# Estimates from a network trained on simulations for real and hypothetical materials

When the (031) surface of Ba4HoMnSi3Ge4 (Pnma) is calculated with ML-r2SCAN, the work function is 2.8 eV.

When Pt4Y4Sr(0 0 1) (I4/m) is calculated with ML-r2SCAN, the work function is 3.1 eV.

We ran ML-RPBE on Mg2Ga13(1 0 0) (I-4) and found that its work function is 4.0 eV.

When Cu3NiTi2(1 1 2) (Fddd) is calculated with ML-r2SCAN, the work function is 4.3 eV.

When Ti3Zr4DyN4(10-10) (P6/m) is calculated with ML-r2SCAN, the work function is 3.4 eV.

We ran ML-r2SCAN on Pu2Hf4N(1 0 0) (Fd-3m) and found that its work function is 3.2 eV.

When the (0001) surface of Mg14InBi (P-6m2) is calculated with ML-r2SCAN, the work function is 3.8 eV.

We ran ML-r2SCAN on Tc2Sc2SrSb(1 3 0) (Cmcm) and found that its work function is 3.3 eV.